# Output of a DFT surrogate for materials that may not exist (not first-principles results)

According to ML-HSE06 + spin-orbit coupling, the Zn0.625Mg0.375S0.6875Te0.3125/Mg0.3125Zn0.6875Se heterojunction grown on GaAs(001) (remark: this method failed a lab check) has a hole barrier from the first layer into the second of 0.48 eV.

At the ML-r2SCAN with hybrid band edges level, Si0.1Hf0.9O2 on top of gallium nitride (remark: a learned potential made the glass; this method failed a lab check) shows an electron barrier of 2.10 eV.